Machine-learning estimates

ML-r2SCAN shifted to the HSE06 gap gives trigonal PScNpO₆ in P3̄1c, trigonal a RI at 589 nm (along c) of 1.99.
ML-r2SCAN with HSE06 band edges predicts that substitutional nitrogen on the oxygen site in orthorhombic Ca₂HfO₄ in Pbam, orthorhombic (growth conditions most conducive to defect formation) (remark: further charges may be stable) has a defect formation energy at the valence band maximum (q = +1) of 0.88 eV.